Crystal & Space group & Method & Remark & Result \\
\hline
Ta8BiPt8Rh8W7 & P6/mmm & ML-r²SCAN & - & formation energy per atom -0.46 eV/atom \\
SiBO$_x$N$_y$ glass (Si:B = 96:4, O:N = 87:13) & - & ML-r2SCAN+rVV10 & a learned potential made the glass & dens. 2.31 g/cm3 \\